Neural-network predictions (not simulated directly):

When Bi₂Sn₂Y₅ (space group Cmce) is calculated with ML-optB86b-vdW, the ΔEf is -0.90 eV atom⁻¹. When Cu diffusion via vacancies in CuSc₂Si (space group P2₁/m) (path: the easiest) is calculated with ML-r2SCAN on a learned potential's paths, the migration energy ΔEm is 1.00 eV. We ran ML-r²SCAN on Ga₁₂In₁₁Ge₂P₂₃ (space group P1) (remark: without LO-TO splitting) and found that its highest optical phonon frequency at Γ is 369 cm⁻¹. When K₂CN₄O₅(120) (space group P2₁/c) is calculated with ML-r²SCAN, the ionization potential is 6.00 eV. We ran ML-r²SCAN on Pt₂Mo₂ThRb₃O₁₄ (space group C2/m) and found that its effective mass (holes) is 3.4 m₀. When I41/amd Sn(101) on Cmcm YSi(001), fit 2 is calculated with ML-r2SCAN+rVV10 (remark: this method failed a lab check), the ideal work of separation (W_sep) is 1.54 J/m^2. We ran ML-r2SCAN+rVV10 with HSE06 band edges on substitutional O on the As site in SnAl₂ZnAs₄ (space group I4̄) (remark: further charges may be stable) and found that its (0/+) thermodynamic transition level above the valence band edge is 0.48 eV. We ran ML-r2SCAN+rVV10 on Y4Pt3Si (space group Pmm2) and found that its shear modulus is 34.1 GPa. We ran ML-r2SCAN with HSE06 band edges on interstitial S in TlCuTiS3 (space group Pnma) (in the growth that favours it most) (remark: further charges may be stable) and found that its energy of defect formation with the Fermi level at the gap centre is 1.55 eV. We ran ML-r²SCAN on a-Ga₀.₃₈Se₀.₃₁S₀.₃₁ (remark: a learned potential made the glass) and found that its static k value is 10.4. When Ni₂Cu₃Fe₁₈Cr₄Te₁₈ (space group Pbam) is calculated with ML-r²SCAN, the shear modulus is 21.7 GPa. When AlAg₄Ca₅(100) (space group P4/mmm) is calculated with ML-r²SCAN, the electron work function is 3.13 eV. We ran ML-r²SCAN on Al₇Ni₂Sr₃ (space group P3̄1c) and found that its ΔEf is -0.33 eV atom⁻¹. When GaNb₄F₂P (space group P6̄m2) is calculated with ML-r²SCAN, the bulk modulus is 150 GPa. We ran ML-HSE on substitutional Al on the Zn site in copper zinc silicon sulfide (space group I4̄2m) (remark: further charges may be stable) and found that its acceptor ionization energy (-/0) is 2.47 eV. When LaSr₃H₉ (space group Pmma) is calculated with ML-r²SCAN, the effective mass (holes) is 0.86 m₀. When Pt₃Si(101̄)/Fe₃Si(110) is calculated with ML-r2SCAN+rVV10 (remark: this method failed a lab check), the ideal work of separation (W_sep) is 4.02 J/m^2. We ran ML-r²SCAN on Ga₄Au₃MgHf₂ (space group P4̄m2) and found that its plasma energy ħω_p is 4.00 eV. We ran ML-r2SCAN with HSE06's shift on amorphous Co57Si23Te16Zr4 oxide (remark: a learned potential made the glass; this method failed a lab check) and found that its estimated optical gap E_opt from Tauc extrapolation is 4.04 eV. We ran ML-r2SCAN+rVV10 with HSE06 band edges on the GaF₃(0001)/AlGaAs₂(100) [zincblende (110)] heterointerface and found that its barrier height for holes going from GaF₃ to AlGaAs₂ is -6.05 eV. We ran ML-r2SCAN+U on a neutral missing Ni atom in NiCuSrF₆ (space group Cm) (Ni-rich) and found that its formation enthalpy is 4.96 eV. When RhMo₃Zr₂ (space group P6₃/mmc) is calculated with ML-r²SCAN, the plasma energy ħω_p is 3.86 eV. When Fe₄N(110) on a Cu₂SiSe₃(010) substrate is calculated with ML-r2SCAN+rVV10 with HSE06 band edges (remark: this method failed a lab check), the Ec − EF at the interface is 0.70 eV. When Zr₇La₆SrN₁₄ (space group R3̄) is calculated with ML-r²SCAN, the estimated bandgap energy is 0.00 eV. We ran ML-r²SCAN on Cs2Ca(TeO3)2 (space group Iba2) and found that its ΔEf is -1.82 eV atom⁻¹. When Ga₉Al₆Na₂Cs₃Sb₂₀ (space group P2₁/c) is calculated with ML-r2SCAN and r2SCAN+rVV10, the electronic contribution to the dielectric constant is 12.9. When substitutional Gd on the Ga site in Al₃GaN₄ (space group Cm) is calculated with ML-HSE (remark: further charges may be stable; 4f levels left out), the acceptor ionization energy (-/0) is 5.11 eV. When RaGe₄O₉ (space group I4̄2d) is calculated with ML-r2SCAN+rVV10, the shear modulus is 46.8 GPa. We ran ML-r2SCAN+rVV10 on the interface between Pd(111) and scheelite-type CaWO₄(001) (remark: this method failed a lab check) and found that its separation work is 0.71 J/m^2. When the Cu(Rh) alloy at 650 K is calculated with ML-r²SCAN, the intergranular segregation free energy is -0.13 eV. We ran ML-r2SCAN+rVV10 on MoSSe monolayer (Se side down) supported on Cu₃Au(111) and found that its unrelaxed work of adhesion is 0.75 J/m^2. When InAs/In₀.₃₇₅Al₀.₆₂₅As₀.₇₅P₀.₂₅, strained to InP (001) is calculated with ML-HSE06 with spin–orbit coupling (remark: this method failed a lab check), the barrier height for electrons going from InAs to In₀.₃₇₅Al₀.₆₂₅As₀.₇₅P₀.₂₅ is 0.97 eV.